Note: every value here is a machine-learned estimate of the named method's result; none was calculated or measured. Some random noise has been added.

For the Ba(110)/Zr-ended ZrB$_2$(0001) boundary decorated with O at a dose of 1.2e15 cm^-2 (remark: not checked against measurements), the interfacial work of separation at the estimated DFT-r2SCAN level of theory is 2.1 J/m².
The estimated DFT-r2SCAN number for the interfacial segregation energy of the Sb-on-Si substitution at the buried interface of TiAl$_2$-covered Si(111) (remark: an idealized interface) is about -0.9 eV.
The estimated DFT-r2SCAN segregation energy (negative when the best interface site is more stable than a site inside the semiconductor) for Ga at a site normally held by Si at the Si$_3$Ge(001) face beneath a layer of a-Al$_2$O$_3$ (remark: an idealized interface; a learned potential made the glass) is about 0.2 eV.
In the case of In on Ge(110) with substitutional Zn at the interface (remark: an idealized interface), the interfacial dopant segregation energy from estimated DFT-r2SCAN is about -0.31 eV.
Note on a vacancy of Si next to As on Ge's site in zinc-blende SiGe (F-43m, an ordered alloy): binding energy E_b (positive = bound) for neutral defects with estimated DFT-HSE06 is 1.47 eV.
For rock salt-type TaN(110) coated with Cr(110), with 1.2e15 B atoms per square centimetre at the boundary (remark: this method has passed no lab check, and failed one on pairs that react), we find the estimated r2SCAN+rVV10 work of separation (relaxed separated slabs minus the joined interface, per unit area, with the impurity on its preferred side) to be 3.8 J/m².
Estimated DFT-HSE06 complex binding energy (neutral pair from neutral constituents, isolated defects minus complex) for Ca on Si's site next to P on Si's site in diamond cubic Si (Fd-3m): 2.5 eV.
